{"formula": "ErSb(100) [Fm3̄m] on top of Ni₃Sn₄(001) [C2/m]", "xc": "ML-r²SCAN+rVV10", "remark": "this method failed a lab check", "W_sep [J/m2]": 1.29}
{"formula": "Pt(100) [Fm3̄m] on top of ScAlO₃(001) [Pnma], lattice match 2", "xc": "ML-r²SCAN+rVV10", "remark": "this method failed a lab check", "W_sep [J/m2]": 1.71}
{"formula": "KF(100) [Fm3̄m] on top of Ba₃V₂O₈(011̄2) [R3̄m]", "xc": "ML-r²SCAN+rVV10", "remark": "this method failed a lab check", "W_sep [J/m2]": 0.47}
{"formula": "LaInO₃(100) [Pnma] on top of Al(110) [Fm3̄m]", "xc": "ML-r²SCAN+rVV10", "remark": "this method failed a lab check", "W_sep [J/m2]": 2.04}
{"formula": "Fm-3m Al(110) on P63/mmc Al5C3N(0001)", "xc": "ML-r²SCAN+rVV10", "remark": "this method failed a lab check", "W_sep [J/m2]": 0.90}
{"formula": "ZnO(101̄0) [P6₃mc] on top of Pd₂B(010) [Pnnm]", "xc": "ML-r²SCAN+rVV10", "remark": "this method failed a lab check", "W_sep [J/m2]": 1.67}
{"formula": "CaF₂(110) [Fm3̄m] on top of BaNiO₃(101̄0) [P6₃/mmc]", "xc": "ML-r²SCAN+rVV10", "remark": "this method failed a lab check", "W_sep [J/m2]": 0.77}
{"formula": "LiPd(0001) [P6̄m2] on top of SnO₂(100) [P4₂/mnm]", "xc": "ML-r²SCAN+rVV10", "remark": "this method failed a lab check", "W_sep [J/m2]": 2.72}
{"formula": "SrZrO₃(100) [Pm3̄m] on top of ZnSe(100) [F4̄3m]", "xc": "ML-r²SCAN+rVV10", "remark": "this method failed a lab check", "W_sep [J/m2]": 1.20}
{"formula": "ZrS₃(001) [P2₁/m] on top of CuInS₂(110) [I4̄2d]", "xc": "ML-r²SCAN+rVV10", "remark": "this method failed a lab check", "W_sep [J/m2]": 0.30}
{"formula": "Te(101̄0) [P3₁21] on top of Si₃N₄(101̄0) [P6₃/m]", "xc": "ML-r²SCAN+rVV10", "remark": "this method failed a lab check", "W_sep [J/m2]": 1.06}
{"formula": "P-1 CaGe2O5(100) on Pm-3m RbCaF3(100)", "xc": "ML-r²SCAN+rVV10", "remark": "this method failed a lab check", "W_sep [J/m2]": 0.93}
{"formula": "Pnma Co2Si(101) on Pa-3 PdAs2(111)", "xc": "ML-r²SCAN+rVV10", "remark": "this method failed a lab check", "W_sep [J/m2]": 3.26}
{"formula": "Fm-3m BaTe(100) on Pnnm InS(100)", "xc": "ML-r²SCAN+rVV10", "remark": "this method failed a lab check", "W_sep [J/m2]": 0.34}
{"formula": "I4122 CdAs2(100) on P42/mnm FeF2(101)", "xc": "ML-r²SCAN+rVV10", "remark": "this method failed a lab check", "W_sep [J/m2]": 0.70}
{"formula": "Pm-3m HoHg(100) on P63/mmc BaNiO3(10-10)", "xc": "ML-r²SCAN+rVV10", "remark": "this method failed a lab check", "W_sep [J/m2]": 4.81}
{"formula": "Pd(100) [Fm3̄m] on top of ZnSnAs₂(100) [I4̄2d]", "xc": "ML-r²SCAN+rVV10", "remark": "this method failed a lab check", "W_sep [J/m2]": 2.99}
{"formula": "Fm-3m MgO(100) on Pc Ag2ZnSiS4(010)", "xc": "ML-r²SCAN+rVV10", "remark": "this method failed a lab check", "W_sep [J/m2]": 0.39}
{"formula": "RuAl(100) [Pm3̄m] on top of ZrB₁₂(100) [Fm3̄m]", "xc": "ML-r²SCAN+rVV10", "remark": "this method failed a lab check", "W_sep [J/m2]": 6.19}
{"formula": "Pm-3m MgAg(110) on Fd-3m YPt2(110)", "xc": "ML-r²SCAN+rVV10", "remark": "this method failed a lab check", "W_sep [J/m2]": 2.61}
{"formula": "CaMoO₄(001) [I4₁/a] on top of ZnSnAs₂(100) [I4̄2d]", "xc": "ML-r²SCAN+rVV10", "remark": "this method failed a lab check", "W_sep [J/m2]": 0.42}
{"formula": "MoO₂(010) [P2₁/c] on top of Fe(100) [Im3̄m]", "xc": "ML-r²SCAN+rVV10", "remark": "this method failed a lab check", "W_sep [J/m2]": 2.52}
{"formula": "InP(110) [F4̄3m] on top of Pr₂O₃(011̄1) [P3̄m1]", "xc": "ML-r²SCAN+rVV10", "remark": "this method failed a lab check", "W_sep [J/m2]": 0.87}
{"formula": "WP₂(021) [Cmc2₁] on top of Cr₂AlC(101̄0) [P6₃/mmc]", "xc": "ML-r²SCAN+rVV10", "remark": "this method failed a lab check", "W_sep [J/m2]": 1.89}
{"formula": "NiSi₂(111) [Fm3̄m] on top of BaNb₂O₆(010) [C222₁]", "xc": "ML-r²SCAN+rVV10", "remark": "this method failed a lab check", "W_sep [J/m2]": 0.94}
{"formula": "Mg(0001) [P6₃/mmc] on top of Pr₂O₂S(0001) [P3̄m1], lattice match 4", "xc": "ML-r²SCAN+rVV10", "remark": "this method failed a lab check", "W_sep [J/m2]": 0.67}
{"formula": "R-3m Bi(01-12) on Ia-3 Pr2O3(100)", "xc": "ML-r²SCAN+rVV10", "remark": "this method failed a lab check", "W_sep [J/m2]": 0.74}
{"formula": "Cmcm CaAg(001) on Pn-3m SiC2N4(110)", "xc": "ML-r²SCAN+rVV10", "remark": "this method failed a lab check", "W_sep [J/m2]": 1.01}
{"formula": "Ti(101̄0) [P6₃/mmc] on top of Ag₂ZnSiO₄(010) [Pc]", "xc": "ML-r²SCAN+rVV10", "remark": "this method failed a lab check", "W_sep [J/m2]": 4.15}
{"formula": "ZrIr₃(111) [Pm3̄m] on top of SrCaSn(001) [Pnma]", "xc": "ML-r²SCAN+rVV10", "remark": "this method failed a lab check", "W_sep [J/m2]": 2.33}
{"formula": "Fm-3m TbAs(100) on I4/mmm La2O2Te(103)", "xc": "ML-r²SCAN+rVV10", "remark": "this method failed a lab check", "W_sep [J/m2]": 1.03}
{"formula": "CoSi₂(111) [Fm3̄m] on top of As₂Te₃(201) [C2/m]", "xc": "ML-r²SCAN+rVV10", "remark": "this method failed a lab check", "W_sep [J/m2]": 0.77}